Machine-learning estimates, not calculations

P6/mmm LaZn5(10-10) on P-3m1 TiTe2(0001) / ML-r2SCAN+rVV10 / work of separation 1.41 J/m^2
Na (110) [Im-3m] covered by Pt2Ge3 (001) [Pnma] / ML-r2SCAN+rVV10 / work of separation 1.4 J/m^2
Pb (110) [Fm-3m] covered by Pt2Ge (10-10) [P-62m] / ML-r2SCAN+rVV10 / work of separation 1.97 J/m^2
RbErO2 (10-14) [R-3m] covered by Au (110) [Fm-3m] / ML-r2SCAN+rVV10 (remark: this method failed a lab check: work of separation) / work of separation 0.88 J/m^2
V (110) [Im-3m] covered by PtIn2 (110) [Fm-3m] / ML-r2SCAN+rVV10 / work of separation 3.22 J/m^2
Cmcm CaPtO3(110) on R-3c LaAlO3(10-14) / ML-r2SCAN+rVV10 / work of separation 3.75 J/m^2
MgB2 (0001) [P6/mmm] covered by NbGa3 (001) [I4/mmm] / ML-r2SCAN+rVV10 / work of separation 4.14 J/m^2
Cr (100) [Im-3m] covered by Ho (10-11) [P63/mmc] / ML-r2SCAN+rVV10 / work of separation 2.76 J/m^2
NiAs (10-10) [P63/mmc] covered by MnBi (10-10) [P63/mmc] / ML-r2SCAN+rVV10 / work of separation 1.25 J/m^2
CuAu (101) bonded to Ni2B (112) / ML-r2SCAN+rVV10 (remark: this method has passed no lab check, and failed one on pairs that react) / work of separation 2.99 J/m^2
ScSb (100) [Fm-3m] covered by Sn (101) [I41/amd] / ML-r2SCAN+rVV10 / work of separation 0.84 J/m^2
Pm-3m KHgF3(100) on Fm-3m GeTe(100) / ML-r2SCAN+rVV10 / work of separation 1.55 J/m^2